Estimates, from a fitted model

Table. ML-estimated zero-frequency dielectric constant.
Cr3Ag7Bi3W3O26: 18.9
zirconium tantalum cobalt oxide ZrTa2CoO8: 26.3
FeTeMoS6: 13.8
YGeTaO6: 18.8
neodymium platinum oxide NdPtO3 (Pnma): 16.5
lanthanum scandium selenide LaScSe3: 22.6
Hf3Ti2Ba5O15: 58
potassium lanthanum rubidium sulfide K0.05LaRb0.95S2: 10.9
P-6c2 Sr0.2Ca0.8TiGe3O9: 12.9
Bi0.07La0.93VO4: 15.2
iron yttrium sulfide FeY2S4: 11.9
strontium hafnium copper sulfide SrHfCu2S5: 13.6
Cs0.6Li1.4SrV4O12: 9.4
BaLiP3O9: 7.3
Zr0.05Ti0.95Fe2O5: 25.1
barium praseodymium bismuth oxide Ba4PrBi3O10 (Cm): 31.5
CdBiIO2: 22.8
cesium rubidium silver chloride Cs4RbAg2Cl7: 7.0
Ba2NbInCe0.0004La0.0356O6.05: 29.9
manganese copper oxide MnCu2O3: 13.3
CdSiNiMoP4: 18.5
SrSnSi3O9: 7.3
bismuth yttrium vanadium oxide Bi0.56Y0.44VO4: 25.8
zinc manganese titanium oxide ZnMn0.5Ti0.5O3: 23.3